Machine-learning estimates for possibly hypothetical materials (not first-principles results):

1. Cmc21 WP2(111) on R3m GeTe(11-20): ML-r2SCAN+rVV10 (remark: this method failed a lab check) ideal work of separation (W_sep) 1.22 J/m²
2. BaAgP(0001)/AlTaO4(001): ML-r2SCAN+rVV10 (remark: this method failed a lab check) ideal work of separation (W_sep) 0.63 J/m²
3. LaMg(100)/orthorhombic BaTiO3(100): ML-r2SCAN+rVV10 (remark: this method failed a lab check) ideal work of separation (W_sep) 3.21 J/m²
4. CoPt(100)/ThCl4(001): ML-r2SCAN+rVV10 (remark: this method failed a lab check) ideal work of separation (W_sep) 0.86 J/m²
5. GaS(0001)/cubic ZrO2(110): ML-r2SCAN+rVV10 (remark: this method failed a lab check) ideal work of separation (W_sep) 0.44 J/m²
6. CaAgP(10-10)/NaTmS2(10-14): ML-r2SCAN+rVV10 (remark: this method failed a lab check) ideal work of separation (W_sep) 0.90 J/m²
7. ScPt(111)/MnO2(110): ML-r2SCAN+rVV10 (remark: this method failed a lab check) ideal work of separation (W_sep) 4.08 J/m²
8. BaAl2O4(0001)/Pt3Si(11-1): ML-r2SCAN+rVV10 (remark: this method failed a lab check) ideal work of separation (W_sep) 1.84 J/m²
9. Pnma YCuS2(001) on R-3m NaYS2(0001), fit 3: ML-r2SCAN+rVV10 (remark: this method failed a lab check) ideal work of separation (W_sep) 0.42 J/m²
10. LaOS(110)/SnF3(100): ML-r2SCAN+rVV10 (remark: this method failed a lab check) ideal work of separation (W_sep) 0.87 J/m²
11. CaMoO4(101)/hexagonal CuI(10-10): ML-r2SCAN+rVV10 (remark: this method failed a lab check) ideal work of separation (W_sep) 0.41 J/m²
12. Pm-3m SrTiO3(100) on Fddd TiGe2(111): ML-r2SCAN+rVV10 (remark: this method failed a lab check) ideal work of separation (W_sep) 0.90 J/m²
13. TiN(100)/Nd2O3(0001): ML-r2SCAN+rVV10 (remark: this method failed a lab check) ideal work of separation (W_sep) 1.18 J/m²
14. NdSe2(100)/KTbS2(10-14): ML-r2SCAN+rVV10 (remark: this method failed a lab check) ideal work of separation (W_sep) 0.60 J/m²
15. Tm(10-10)/HfSiO4(100): ML-r2SCAN+rVV10 (remark: this method failed a lab check) ideal work of separation (W_sep) 1.76 J/m²
16. Nb5Si3(110)/HfW2(111): ML-r2SCAN+rVV10 (remark: this method failed a lab check) ideal work of separation (W_sep) 5.76 J/m²
17. Fm-3m HfO2(111) on Pnma SrGd2O4(001): ML-r2SCAN+rVV10 (remark: this method failed a lab check) ideal work of separation (W_sep) 1.73 J/m²
18. TlF(201)/HfSe3(001), lattice match 2: ML-r2SCAN+rVV10 (remark: this method failed a lab check) ideal work of separation (W_sep) 0.27 J/m²
19. TaSe3(001)/trigonal La2O3(0001), lattice match 3: ML-r2SCAN+rVV10 (remark: this method failed a lab check) ideal work of separation (W_sep) 0.43 J/m²
20. PaIr3(110)/AlInN2(110) [wurtzite (10-10)]: ML-r2SCAN+rVV10 (remark: this method failed a lab check) ideal work of separation (W_sep) 3.11 J/m²
21. Fm-3m ZrO2(111) on Pm-3m TmIn3(111): ML-r2SCAN+rVV10 (remark: this method failed a lab check) ideal work of separation (W_sep) 1.28 J/m²
22. MgCl2(0001)/TiAl3(001): ML-r2SCAN+rVV10 (remark: this method failed a lab check) ideal work of separation (W_sep) 0.26 J/m²
23. ZrSe3(001)/hexagonal GaN(10-10): ML-r2SCAN+rVV10 (remark: this method failed a lab check) ideal work of separation (W_sep) 0.46 J/m²
24. Fm-3m Ag(111) on P-31m BaSb2O6(10-11): ML-r2SCAN+rVV10 (remark: this method failed a lab check) ideal work of separation (W_sep) 0.95 J/m²